# A fitted model's guesses for possibly hypothetical materials

ML-r2SCAN, without spin-orbit coupling, over all directions gives Rb2MoOCl5 (space group I4mm) a m_e* of 6.0 mₑ.

ML-r2SCAN+U predicts that CaLa2RhO6 (space group P21/c) has a m_e* of 10.6 mₑ.